an ML model of a dielectric-dependent hybrid + spin-orbit coupling gives a SrHf<sub>x</sub>Ti<sub>1−x</sub>O<sub>3</sub> (x = 0.5)/SrHfO<sub>3</sub> heterostructure (substrate: Sr<sub>0.5</sub>Pb<sub>0.5</sub>SnO<sub>3</sub>(001)) (remark: this method failed a lab check) a hole barrier from the first layer into the second layer of 0.37 eV.

an ML model of a dielectric-dependent hybrid + spin-orbit coupling predicts that a Ba<sub>0.5</sub>Sr<sub>0.5</sub>Hf<sub>0.5</sub>Sn<sub>0.5</sub>O<sub>3</sub>/CaHfO<sub>3</sub> heterostructure (substrate: NdScO<sub>3</sub>(001)) (remark: this method failed a lab check) has a hole barrier from the first layer into the second layer of -0.24 eV.

an ML model of a dielectric-dependent hybrid + spin-orbit coupling gives a PbTiO<sub>3</sub>/NaNbO<sub>3</sub> heterostructure (substrate: SrTiO<sub>3</sub>(001)) (remark: this method failed a lab check) a hole barrier from the first layer into the second layer of 1.28 eV.

an ML model of a dielectric-dependent hybrid + spin-orbit coupling gives a PbSn<sub>x</sub>Ti<sub>1−x</sub>O<sub>3</sub> (x = 0.25)/LaAl<sub>x</sub>Lu<sub>1−x</sub>O<sub>3</sub> (x = 0.5) heterostructure (substrate: NdScO<sub>3</sub>(001)) (remark: this method failed a lab check) a hole barrier from the first layer into the second layer of 0.70 eV.

an ML model of a dielectric-dependent hybrid + spin-orbit coupling predicts that a Ba<sub>x</sub>Pb<sub>1−x</sub>TiO<sub>3</sub> (x = 0.5)/KTa<sub>x</sub>Nb<sub>1−x</sub>O<sub>3</sub> (x = 0.5) heterostructure (substrate: NdGaO<sub>3</sub>(001)) (remark: this method failed a lab check) has a hole barrier from the first layer into the second layer of 1.23 eV.

an ML model of a dielectric-dependent hybrid + spin-orbit coupling predicts that a SrHf<sub>x</sub>Ti<sub>1−x</sub>O<sub>3</sub> (x = 0.5)/Sr<sub>x</sub>Ca<sub>1−x</sub>GeO<sub>3</sub> (x = 0.5) heterostructure (substrate: NdScO<sub>3</sub>(001)) (remark: this method failed a lab check) has a hole barrier from the first layer into the second layer of -0.28 eV.

an ML model of a dielectric-dependent hybrid + spin-orbit coupling predicts that the BiAl0.75Y0.25O3–CaHfO3 heterointerface, strained to BiAl0.25Sc0.75O3 (001) (remark: this method failed a lab check) has a hole barrier from the first layer into the second layer of 0.91 eV.

an ML model of a dielectric-dependent hybrid + spin-orbit coupling gives the PbTi0.25Ge0.75O3–SrHf0.25Ti0.75O3 heterointerface, strained to BiAl0.75Sc0.25O3 (001) (remark: this method failed a lab check) a hole barrier from the first layer into the second layer of 1.06 eV.

an ML model of a dielectric-dependent hybrid + spin-orbit coupling predicts that a β-(Al<sub>x</sub>Ga<sub>1−x</sub>)<sub>2</sub>O<sub>3</sub> (x = 0.25)/β-Al<sub>x</sub>In<sub>1−x</sub>GaO<sub>3</sub> (x = 0.75) heterostructure (substrate: β-Al<sub>1.5</sub>In<sub>0.5</sub>O<sub>3</sub>(−201)) (remark: this method failed a lab check) has a hole barrier from the first layer into the second layer of -0.07 eV.

an ML model of a dielectric-dependent hybrid + spin-orbit coupling gives an Y<sub>x</sub>Bi<sub>1−x</sub>ScO<sub>3</sub> (x = 0.5)/SrHfO<sub>3</sub> heterostructure (substrate: GdScO<sub>3</sub>(001)) (remark: this method failed a lab check) a hole barrier from the first layer into the second layer of 1.41 eV.

an ML model of a dielectric-dependent hybrid + spin-orbit coupling predicts that an YScO<sub>3</sub>/SrTi<sub>x</sub>Ge<sub>1−x</sub>O<sub>3</sub> (x = 0.25) heterostructure (substrate: La<sub>0.5</sub>Bi<sub>0.5</sub>Ga<sub>0.75</sub>In<sub>0.25</sub>O<sub>3</sub>(001)) (remark: this method failed a lab check) has a hole barrier from the first layer into the second layer of -0.09 eV.

an ML model of a dielectric-dependent hybrid + spin-orbit coupling gives SrZr0.75Ti0.25O3/Ba0.5Pb0.5HfO3 on LaScO3(001) (remark: this method failed a lab check) a hole barrier from the first layer into the second layer of -0.74 eV.

an ML model of a dielectric-dependent hybrid + spin-orbit coupling predicts that NaTaO3/PbHfO3 on NdScO3(001) (remark: this method failed a lab check) has a hole barrier from the first layer into the second layer of -0.88 eV.

an ML model of a dielectric-dependent hybrid + spin-orbit coupling predicts that a β-Ga<sub>2</sub>O<sub>3</sub>/β-(Al<sub>x</sub>In<sub>1−x</sub>)<sub>2</sub>O<sub>3</sub> (x = 0.75) heterostructure (substrate: β-Al<sub>0.5</sub>In<sub>0.5</sub>GaO<sub>3</sub>(010)) (remark: this method failed a lab check) has a hole barrier from the first layer into the second layer of 0.28 eV.

an ML model of a dielectric-dependent hybrid + spin-orbit coupling predicts that a SrSn<sub>x</sub>Ti<sub>1−x</sub>O<sub>3</sub> (x = 0.5)/SrTiO<sub>3</sub> heterostructure (substrate: GdScO<sub>3</sub>(001)) (remark: this method failed a lab check) has a hole barrier from the first layer into the second layer of -0.62 eV.

an ML model of a dielectric-dependent hybrid + spin-orbit coupling gives β-Al1.5In0.5O3/β-AlGaO3 on β-Al0.25In0.25Ga1.5O3(010) (remark: this method failed a lab check) a hole barrier from the first layer into the second layer of -0.26 eV.